formula  theory  remark  work of separation per unit area [J m⁻²]
ZnV₂O₆(201) [C2/m]/SnTe(11-20) [R3m] stack  ML-r²SCAN+rVV10  this method failed a lab check  0.37
Na₂S(110) [Fm-3m]/YNbO₄(22-1) [C2/c] stack, coincidence cell 2  ML-r²SCAN+rVV10  this method failed a lab check  0.90
P63/mmc Cr2AlC(0001) on Pbcm PbO(100)  ML-r²SCAN+rVV10  this method failed a lab check  1.29
Ag₃Sn(100) [Pmmn]/AlAs(110) [F-43m] stack  ML-r²SCAN+rVV10  this method failed a lab check  0.87